Estimates from a network trained on simulations for possibly hypothetical materials:

1. amorphous Ni49B45Co6: ML-r2SCAN (remark: a learned potential made the glass) energy of formation ΔE_f -0.1 eV/atom
2. amorphous La82Zr12Si6 oxynitride with 11% N: ML-r²SCAN+rVV10 (remark: a learned potential made the glass) energy of formation ΔE_f -3.4 eV/atom
3. amorphous 51SiO2–30GeO2–19TiO2 (mol%): ML-r²SCAN+rVV10 (remark: a learned potential made the glass) energy of formation ΔE_f -2.6 eV/atom
4. W61Co16Zr11P12 glass: ML-r2SCAN (remark: a learned potential made the glass) energy of formation ΔE_f 0.1 eV/atom
5. amorphous 34In2O3–30Al2O3–25Ga2O3–11P2O5 (mol%): ML-r²SCAN+rVV10 (remark: a learned potential made the glass) energy of formation ΔE_f -2.4 eV/atom
6. amorphous La0.36Al0.24Hf0.23Ga0.17O0.983N0.421: ML-r²SCAN+rVV10 (remark: a learned potential made the glass) energy of formation ΔE_f -2.7 eV/atom
7. amorphous Si14B42H27N17 (2.500 g/cc): ML-r²SCAN+rVV10 (remark: a learned potential made the glass) energy of formation ΔE_f -0.1 eV/atom
8. amorphous Zn60As22P18 oxide: ML-r²SCAN+rVV10 (remark: a learned potential made the glass) energy of formation ΔE_f -1.9 eV/atom
9. amorphous Zr0.81Al0.13Sc0.06O1.27N0.423: ML-r²SCAN+rVV10 (remark: a learned potential made the glass) energy of formation ΔE_f -3.1 eV/atom
10. amorphous 41.9HfO2–19.8Ta2O5–38.3ZrO2 (mol%): ML-r²SCAN+rVV10 (remark: a learned potential made the glass) energy of formation ΔE_f -3.5 eV/atom
11. amorphous 24.7Al2O3–37.3HfO2–29.3SiO2–8.7Nb2O5 (mol%): ML-r²SCAN+rVV10 (remark: a learned potential made the glass) energy of formation ΔE_f -3.2 eV/atom
12. amorphous Hf61Al22Ta17 oxide: ML-r²SCAN+rVV10 (remark: a learned potential made the glass) energy of formation ΔE_f -3.5 eV/atom